These calculated values have been blurred a little, so none is exact

Formula & Space group & Case & Method & Remark & Result \\
\hline
m-ZrO2 & - & Nb-Si pair (Nb_Zr–Si_Zr) & approximate HSE06 & - & binding energy (positive if they attract) (Nb_Zr(+1) + Si_Zr(+1) → Nb_Zr–Si_Zr(+2)) -0.03 eV \\
fluorite CaF2 & - & calcium divacancy (V_Ca–V_Ca) & approximate HSE06 & the host may rearrange around v_Ca–v_Ca(0); the host may rearrange around v_Ca(0) & binding energy (positive if they attract) (between neutral defects) 0.97 eV \\
monoclinic HfO2 & P21/c, #14 & Sc-Sc pair (Sc_Hf–Sc_Hf) & approximate HSE06 & - & binding energy (positive if they attract) (Sc_Hf(-1) + Sc_Hf(-1) → Sc_Hf–Sc_Hf(-2)) -0.48 eV \\
ordered Hf0.5Zr0.5O2 & Pc, #7 & Mg-Sc pair (Mg_Hf–Sc_Hf), long-range-ordered alloy & approximate HSE06 & the host may rearrange around Mg_Hf–Sc_Hf(+1); the host may rearrange around Mg_Hf(+1); a lower state of Mg_Hf(+1) may be missing & binding energy (positive if they attract) (Mg_Hf(+1) + Sc_Hf(0) → Mg_Hf–Sc_Hf(+1)) 1.68 eV \\
quartz (SiO2) & P3221, #154 & As-C pair (As_Si–C_O) & approximate HSE06 & As_Si–C_O can rearrange into a lower defect; the host may rearrange around As_Si–C_O(+2) & binding energy (positive if they attract) (As_Si(+1) + C_O(+1) → As_Si–C_O(+2)) 1.26 eV \\
zinc-blende AlAs & - & O-Si pair (O_As–Si_Al) & approximate HSE06 & - & binding energy (positive if they attract) (between neutral defects) 1.84 eV \\
β-Si3N4 & P63/m, #176 & O-O pair (O_i–O_i) & approximate HSE06 & O_i–O_i can rearrange into a lower defect; the host may rearrange around O_i(-2) & binding energy (positive if they attract) (O_i(-2) + O_i(0) → O_i–O_i(-2)) 1.35 eV \\
beta-Ga2O3 & C2/m & F on O's site next to Sn on Ga's site & approximate HSE06 & - & binding energy (positive if they attract) (F_O(+1) + Sn_Ga(+1) → F_O–Sn_Ga(+2)) -1.11 eV \\
hafnon (HfSiO4) & - & Ti-vacancy pair (Ti_Hf–V_Hf) & approximate HSE06 & Ti_Hf–v_Hf(-5) may not be converged; v_Hf(-4) may not be converged & binding energy (positive if they attract) (Ti_Hf(-1) + v_Hf(-4) → Ti_Hf–v_Hf(-5)) -1.56 eV \\
wurtzite AlN & - & Mg-vacancy pair (Mg_Al–V_N) & approximate HSE06 & - & binding energy (positive if they attract) (Mg_Al(-1) + v_N(+1) → Mg_Al–v_N(0)) 1.31 eV \\
4H-SiC & - & Sc-F pair (Sc_Si–F_i) & approximate HSE06 & - & binding energy (positive if they attract) (Sc_Si(-1) + F_i(-1) → Sc_Si–F_i(-2)) -0.09 eV \\
tungstenite (WS2) & P63/mmc, #194 & Cl-Ta pair (Cl_S–Ta_W) & approximate HSE06 & - & binding energy (positive if they attract) (Fermi level at mid-gap) 0.64 eV \\
alpha-Al2O3 & - & Ga-O pair (Ga_Al–O_i) & approximate HSE06 & some electrons of Ga_Al–O_i(-4) may be the host's own; Ga_Al–O_i(-4) may not be converged; some electrons of Ga_Al(-2) may be the host's own & binding energy (positive if they attract) (Ga_Al(-2) + O_i(-2) → Ga_Al–O_i(-4)) 0.47 eV \\
hexagonal La2O3 & - & Hf-vacancy pair (Hf_La–V_O) & approximate HSE06 & - & binding energy (positive if they attract) (Hf_La(+1) + v_O(+1) → Hf_La–v_O(+2)) 0.12 eV \\
zircon-type ZrSiO4 & - & N-vacancy pair (N_O–V_O) & approximate HSE06 & - & binding energy (positive if they attract) (N_O(+1) + v_O(+2) → N_O–v_O(+3)) -0.17 eV \\
cubic Y2O3 & - & Si-vacancy pair (Si_Y–V_O) & approximate HSE06 & - & binding energy (positive if they attract) (between neutral defects) 0.86 eV \\
2H-MoS2 & P63/mmc, #194 & Cl-Se pair (Cl_S–Se_S) & approximate HSE06 & Cl_S–Se_S(0) has its parts in two layers & binding energy (positive if they attract) (between neutral defects) -0.37 eV \\
wurtzite BeO & P63mc & Li on Be's site next to a vacancy of O & approximate HSE06 & Li_Be–v_O(-3) is lower with its parts further apart & binding energy (positive if they attract) (Li_Be(-1) + v_O(-2) → Li_Be–v_O(-3)) -1.1 eV \\
c-In2O3 & - & indium–oxygen divacancy (V_In–V_O) & approximate HSE06 & the host may rearrange around v_In–v_O(+2) & binding energy (positive if they attract) (v_In(0) + v_O(+2) → v_In–v_O(+2)) 1.26 eV \\
diamond-cubic Ge & Fd-3m & N on Ge's site next to N on Ge's site & approximate HSE06 & - & binding energy (positive if they attract) (between neutral defects) 1.78 eV \\
InGaZnO4 (indium gallium zinc oxide) & P2/m, #10 & Hf-Zn pair (Hf_In–Zn_Ga), long-range-ordered alloy & approximate HSE06 & - & binding energy (positive if they attract) (Fermi level at mid-gap) 0.16 eV \\
BN & F-43m & C on N's site next to Mg on B's site & approximate HSE06 & - & binding energy (positive if they attract) (C_N(-1) + Mg_B(-1) → C_N–Mg_B(-2)) -2.37 eV \\
diamond cubic Si & Fd-3m & Ge on Si's site next to Te on Si's site & approximate HSE06 & - & binding energy (positive if they attract) (Ge_Si(0) + Te_Si(+2) → Ge_Si–Te_Si(+2)) 0.05 eV \\
hexagonal GaN & - & Ca-Fe pair (Ca_Ga–Fe_Ga) & approximate HSE06 & - & binding energy (positive if they attract) (Ca_Ga(0) + Fe_Ga(0) → Ca_Ga–Fe_Ga(0)) 0.74 eV \\